Within ML-r2SCAN+rVV10, SiOTe in #14 is found to have a mean phonon frequency of 355 cm-1.
Within ML-r2SCAN, La2GeCu2 in P4/mbm is found to have a mean phonon frequency of 106 cm-1.
ZnEuSn2O6 in #146 was studied in ML-r2SCAN+U, where its mean phonon frequency equals 308 cm-1.
Within ML-r2SCAN+rVV10, CoNi2B2SO6 in #2 is found to have a mean phonon frequency of 488 cm-1.
Within ML-r2SCAN, CuMgTa4O12 in C2/c is found to have a mean phonon frequency of 377 cm-1.
Hf3Cd3O in #191 was studied in ML-r2SCAN, where its mean phonon frequency equals 153 cm-1.
Within ML-r2SCAN+rVV10, BaIn2Se4 in #97 is found to have a mean phonon frequency of 122 cm-1.
Within ML-r2SCAN, MnMg(SO4)2 in #14 is found to have a mean phonon frequency of 503 cm-1.